NbN(100)/monolayer WSi2N4 was studied in ML-r2SCAN+rVV10, where its rigid work of separation equals 0.6 J/m^2.
HfN(100)/monolayer arsenene was studied in ML-r2SCAN+rVV10, where its rigid work of separation equals 1.7 J/m^2.
monolayer GeS on Rh(110) was studied in ML-r2SCAN+rVV10, where its rigid work of separation equals 4.4 J/m^2.
NbC(100)/monolayer phosphorene was studied in ML-r2SCAN+rVV10, where its rigid work of separation equals 0.9 J/m^2.